{"compound": "Cs₃S₁₂Sc₇", "space_group": "P31m, No. 157", "system": "cesium self-interstitial (Csᵢ), in the growth that favours it most", "method": "ML-r2SCAN+rVV10 with HSE06 band edges", "remark": "further charges may be stable", "defect formation energy with EF halfway between the VBM and CBM [eV]": 2.1}
{"compound": "Ti₅Si₃/BeTe (001) metal-semiconductor junction", "method": "ML-r2SCAN", "specific interface energy γi [J/m^2]": 1.0}
{"compound": "Im-3 CoSb3(110) on P2/c ScNbO4(010)", "method": "ML-r2SCAN+rVV10", "remark": "this method failed a lab check", "work per unit area to separate the interface into two free surfaces [J/m^2]": 0.7}
{"compound": "BiCuPd₂", "space_group": "Pnma, No. 62", "method": "ML-r2SCAN+rVV10", "ΔEf [eV per atom]": -0.1}
{"compound": "amorphous Si60Y26Al9Ti5 oxynitride with 5% N", "method": "an ML model of a learned potential", "volumetric mass density [g/cc]": 3.2}
{"compound": "Y₃Cd/a-HfO₂ interface", "method": "ML-r2SCAN", "remark": "a learned potential made the glass", "unrelaxed work of adhesion [J/m^2]": 3.6}
{"compound": "a-TiYNbSiOx (Ti:Y:Nb:Si = 51:27:15:7)", "method": "ML-r2SCAN", "remark": "a learned potential made the glass", "zero-frequency dielectric constant": 23}
{"compound": "CdP₄Si₂Sr", "space_group": "I4̄, No. 82", "method": "ML-r2SCAN and r2SCAN+rVV10", "static relative permittivity": 16}
{"compound": "CuIr₄La₂P₃", "space_group": "P4̄m2, No. 115", "method": "ML-r2SCAN", "estimated Eg [eV]": 0.0}
{"compound": "Br₄Tl₂Zn", "space_group": "Pbam, No. 55", "method": "ML-r2SCAN+rVV10", "remark": "without LO-TO splitting", "top zone-centre optical mode [cm⁻¹]": 201}
{"compound": "largely disordered Hf₃Ru/a-Al₂O₃ interface", "method": "ML-r2SCAN", "remark": "a learned potential made the glass", "unrelaxed work of adhesion [J/m^2]": 4.1}
{"compound": "a-Si–Te (21 at.% Si and 79 at.% Te)", "method": "an ML model of a learned potential", "volumetric mass density [g/cc]": 4.8}
{"compound": "Nb4AuB2S", "space_group": "P-6m2", "system": "(11-22) surface", "method": "ML-r2SCAN", "E_surf [J/m^2]": 2.1}
{"compound": "In(101) on IrO2(100) (rutile structure)", "method": "ML-r2SCAN+rVV10", "remark": "this method failed a lab check", "reversible work per unit area to separate the interface into two free surfaces [J/m^2]": 2.5}
{"compound": "O₅Pb₂Zr", "space_group": "P2₁, No. 4", "method": "ML-r2SCAN+rVV10", "conduction-band effective mass [m_0]": 1.1}
{"compound": "BaO₂ (001) on top of Ca₄Al₆O₁₃ (100)", "method": "ML-r2SCAN+rVV10 with HSE06 band edges", "ΔEv (BaO₂ relative to Ca₄Al₆O₁₃) [eV]": 1.2}
{"compound": "double perovskite Gd₂MgO₆Ti", "method": "ML-r2SCAN", "ΔEf [eV per atom]": -3.5}
{"compound": "ordered Mg₀.₅Zn₀.₅SiAs₂", "space_group": "P1̄, No. 2", "method": "ML-r2SCANh", "remark": "without LO-TO splitting", "top zone-centre optical mode [cm⁻¹]": 421}
{"compound": "ScSi2", "space_group": "Fddd", "method": "ML-r2SCAN", "orientation-averaged linear expansion coefficient α(300 K) [ppm/°C]": 12}
{"compound": "Cu₂GeHgS₄", "space_group": "Pmn2₁, No. 31", "system": "mercury-on-copper antisite defect (Hg_Cu), in the growth that favours it most", "method": "ML-r2SCAN with HSE06 band edges", "remark": "further charges may be stable", "defect formation energy with EF halfway between the VBM and CBM [eV]": 0.4}
{"compound": "R3m BaTiO3(11-20) on I222 Ag2BaSnS4(100)", "method": "ML-r2SCAN+rVV10 with HSE06 band edges", "ΔEv (BaTiO₃ relative to Ag₂BaSnS₄) [eV]": -2.7}
{"compound": "1L ZrS₃ contacted by PdBi₂", "method": "ML-r2SCAN+rVV10 with HSE06 band edges", "remark": "this method failed a lab check", "n-SBH [eV]": 0.1}
{"compound": "BrHSTl₂", "space_group": "P2₁/m, No. 11", "method": "ML-G0W0 with spin-orbit coupling", "estimated Eg [eV]": 2.6}
{"compound": "Nb₃Rh/InGaP₂ (110) metal-semiconductor junction", "method": "ML-r2SCAN", "specific interface energy γi [J/m^2]": 0.2}